Estimates, from a fitted model

Columns: ML-estimated atomic volume [Å³]; ML-estimated ΔH_f [eV/atom]; ML-estimated Debye temperature [K]; ML-estimated thermal conductivity [W/(m K)]; ML-estimated point of fusion [kelvins]
NdMn4As12 (Im-3) = 18.65, -0.38, 340, 2.31, 1250
Ca2SbO3F = 15.79, -2.88, 337, 1.83, 1476
MgAl2Ni = 15.56, -0.38, 464, 55, 1203
CdN3S4Br3 (P21/c, monoclinic) = 24.5, 0.02, 151, 1.27, 448
BaSi4O9 = 12.45, -3.21, 605, 2.82, 1660
LaBr = 29.1, -1.60, 202, 18.5, 1430
HgH8Ge6Cl2N2 = 16.03, -0.25, 198, 1.34, 540
Ce6O4ClN3 (Pnma, orthorhombic) = 17.65, -2.93, 318, 2.39, 2100